Surrogate-model predictions

{"formula": "Fd-3m LaNi2(100) on a P6_3/mmc Ti2AlN(0001) substrate", "xc": "estimated r2SCAN+rVV10", "work of separation per unit area [J/m^2]": 3.72}
{"formula": "Pnma BeAl2O4(100) on a Pbca ZnAs(001) substrate", "xc": "estimated r2SCAN+rVV10", "work of separation per unit area [J/m^2]": 1.29}
{"formula": "I4/mcm Ta2Si(211) on a P6_3/mmc Ti(10-10) substrate", "xc": "estimated r2SCAN+rVV10", "work of separation per unit area [J/m^2]": 4.82}
{"formula": "Pm-3m NbIr3(111) on a Pm-3m TbHg(111) substrate", "xc": "estimated r2SCAN+rVV10", "work of separation per unit area [J/m^2]": 3.78}
{"formula": "film of CoAl(110) on RuO2(100)", "xc": "estimated r2SCAN+rVV10", "remark": "this method has passed no lab check, and failed one on pairs that react", "interface separation energy [J/m^2]": 3.17}
{"formula": "P6/mmm SrAg5(11-21) on a P2_1/m Nb2Se3(10-1) substrate", "xc": "estimated r2SCAN+rVV10", "work of separation per unit area [J/m^2]": 1.08}
{"formula": "Fm-3m VN(100) on an I4/mmm Gd2BiO2(001) substrate", "xc": "estimated r2SCAN+rVV10", "work of separation per unit area [J/m^2]": 2.39}
{"formula": "I4/mmm Ca4As2O(001) on a F-43m ScPtSb(110) substrate", "xc": "estimated r2SCAN+rVV10", "work of separation per unit area [J/m^2]": 1}
{"formula": "F-43m BN(110) on an I-42d AgGaTe2(110) substrate", "xc": "estimated r2SCAN+rVV10", "work of separation per unit area [J/m^2]": 0.29}
{"formula": "Pmc21 ScAlN2(110) [wurtzite (10-10)] on Fm-3m NaF(100)", "xc": "estimated r2SCAN+rVV10", "work of separation per unit area [J/m^2]": 0.91}
{"formula": "Fm-3m VN(100) on a P6/mmm LaGa2(10-12) substrate", "xc": "estimated r2SCAN+rVV10", "work of separation per unit area [J/m^2]": 1.47}
{"formula": "Pm-3n Mo3Ge(110) on a Pm-3m TbZn(100) substrate", "xc": "estimated r2SCAN+rVV10", "work of separation per unit area [J/m^2]": 3.75}
{"formula": "C2/c Y2GeO5(10-1) on a C2/c Y2SiO5(10-1) substrate", "xc": "estimated r2SCAN+rVV10", "work of separation per unit area [J/m^2]": 2.17}
{"formula": "R3m NiS(11-20) on Pbam Ru5Si3(010)", "xc": "estimated r2SCAN+rVV10", "work of separation per unit area [J/m^2]": 2.76}
{"formula": "Pm-3m BaNbO3(100) on I4/mmm Hf3Te2(001)", "xc": "estimated r2SCAN+rVV10", "work of separation per unit area [J/m^2]": 0.85}
{"formula": "Pm-3m BaMoO3(100) on P4/mmm MnAl(001)", "xc": "estimated r2SCAN+rVV10", "work of separation per unit area [J/m^2]": 3.68}
{"formula": "I4/m Ti5Se4(110) on a P4/mmm K2PtCl4(001) substrate", "xc": "estimated r2SCAN+rVV10", "remark": "this method failed a lab check: work of separation", "work of separation per unit area [J/m^2]": 0.6}
{"formula": "P63/mcm Sc5Ge3(0001) on C2/m Ni3Sn4(20-1)", "xc": "estimated r2SCAN+rVV10", "work of separation per unit area [J/m^2]": 2.57}
{"formula": "Fd-3m LaMg2(100) on P4/mmm MnAl(001)", "xc": "estimated r2SCAN+rVV10", "work of separation per unit area [J/m^2]": 2.63}
{"formula": "P6_3/mmc Nb2GaC(0001) on a Pm-3n V3Sn(111) substrate", "xc": "estimated r2SCAN+rVV10", "work of separation per unit area [J/m^2]": 4.73}
{"formula": "P4/nmm PaAs2(001) on a Pbca PdSe2(001) substrate", "xc": "estimated r2SCAN+rVV10", "remark": "this method failed a lab check: work of separation", "work of separation per unit area [J/m^2]": 1.01}
{"formula": "P-31m Ta2N(0001) on a P6_322 BaAl2O4(10-10) substrate", "xc": "estimated r2SCAN+rVV10", "remark": "this method failed a lab check: work of separation", "work of separation per unit area [J/m^2]": 2.54}
{"formula": "Fm-3m TbAs(100) on a Fm-3m Ir(100) substrate", "xc": "estimated r2SCAN+rVV10", "work of separation per unit area [J/m^2]": 3.31}
{"formula": "film of Fe(110) on SrMoO4(112)", "xc": "estimated r2SCAN+rVV10", "remark": "this method failed a lab check: a work of adhesion's change between two substrates", "interface separation energy [J/m^2]": 1.2}